Estimates for ideal, clean interfaces

* TiAl(110) on top of FeP2(101): estimated r²SCAN+rVV10 (remark: this method failed a lab check: work of separation) work of separation per unit area 3.97 J/m^2
* Ti2AlN(0001) on top of SrF2(110): estimated r²SCAN+rVV10 (remark: this method failed a lab check: work of separation) work of separation per unit area 0.62 J/m^2
* CuTe(001) on top of AgAlTe2(110): estimated r²SCAN+rVV10 (remark: this method failed a lab check: work of separation) work of separation per unit area 0.18 J/m^2
* Sn(100) on top of Gd2BiO2(001): estimated r²SCAN+rVV10 work of separation per unit area 1.78 J/m^2
* A15 W(100) on top of Co2B(211): estimated r²SCAN+rVV10 work of separation per unit area 5.22 J/m^2
* Ru(10-11) on top of CdAs2(100): estimated r²SCAN+rVV10 (remark: this method failed a lab check: work of separation) work of separation per unit area 2.52 J/m^2
* Y2C(10-14) on top of ScSi(001): estimated r²SCAN+rVV10 work of separation per unit area 1.89 J/m^2
* Li2S(110) on top of MgAl2O4(110): estimated r²SCAN+rVV10 work of separation per unit area 1.26 J/m^2
* Fd-3m Ge(100) on Cmc21 Rb2Se3(010): estimated r²SCAN+rVV10 work of separation per unit area 0.75 J/m^2
* NbP(101) on top of Sr2NI(0001): estimated r²SCAN+rVV10 (remark: this method failed a lab check: work of separation) work of separation per unit area 0.22 J/m^2
* Pnma PtSi(100) on Fm-3m Ac(100): estimated r²SCAN+rVV10 work of separation per unit area 2.76 J/m^2
* I-42m V3S(100) on P6/mmm ZrB2(10-11): estimated r²SCAN+rVV10 work of separation per unit area 3.55 J/m^2
* Fm-3m Pd(100) on I4/mmm Ba2ZnN2(001): estimated r²SCAN+rVV10 (remark: this method failed a lab check: work of separation) work of separation per unit area 1.55 J/m^2
* Zr5Te4(110) on top of GdSb(100): estimated r²SCAN+rVV10 work of separation per unit area 1.14 J/m^2
* Ti8C5(01-12) on top of MoP2(010): estimated r²SCAN+rVV10 work of separation per unit area 2.38 J/m^2
* Fm-3m Tl2PtCl6(100) on F-43m CdTe(110): estimated r²SCAN+rVV10 work of separation per unit area 0.37 J/m^2
* MoC(10-10) on top of TiTc(100): estimated r²SCAN+rVV10 work of separation per unit area 5.66 J/m^2
* NiSb2(010) on top of LaRh2(110): estimated r²SCAN+rVV10 work of separation per unit area 2.62 J/m^2
* I4/mmm MoSi2(001) on P212121 BeO2H2(001): estimated r²SCAN+rVV10 (remark: this method failed a lab check: work of separation) work of separation per unit area 1.1 J/m^2
* YPd3(111) on top of Bi3Se4(0001): estimated r²SCAN+rVV10 work of separation per unit area 1.57 J/m^2
* Ni2Si(101) on top of TaAs(001): estimated r²SCAN+rVV10 work of separation per unit area 4.67 J/m^2
* Pnma Ni2Si(001) on P4/mbm V3B2(100): estimated r²SCAN+rVV10 work of separation per unit area 5.22 J/m^2
* AlSb(110) on top of BaZrN2(001): estimated r²SCAN+rVV10 work of separation per unit area 0.64 J/m^2
* Cu3Al(100) on top of TiSi2(111) (Fddd): estimated r²SCAN+rVV10 work of separation per unit area 2.5 J/m^2
* Fm-3m Au(110) on F-43m CuI(100): estimated r²SCAN+rVV10 (remark: this method failed a lab check: work of separation) work of separation per unit area 1 J/m^2
* Y3TaO7(100) on top of rhombohedral LaAlO3(11-20): estimated r²SCAN+rVV10 work of separation per unit area 1.53 J/m^2
* Os(10-10) on top of TiAl3(101): estimated r²SCAN+rVV10 work of separation per unit area 4.87 J/m^2
* Nb3Sn(100) on top of BiGaO3(001): estimated r²SCAN+rVV10 (remark: this method failed a lab check: work of separation) work of separation per unit area 2.16 J/m^2
* P63/mmc MoSe2(0001) on Fm-3m KH(100): estimated r²SCAN+rVV10 work of separation per unit area 0.32 J/m^2
* Mo2B(001) on top of PtIn2(111): estimated r²SCAN+rVV10 work of separation per unit area 2.68 J/m^2
* V3B2(201) on top of AlGaAs2(100) [zincblende (110)]: estimated r²SCAN+rVV10 (remark: this method failed a lab check: work of separation) work of separation per unit area 2.5 J/m^2
* Ta2AlC(0001) on top of Cu2GeTe3(101): estimated r²SCAN+rVV10 work of separation per unit area 3.06 J/m^2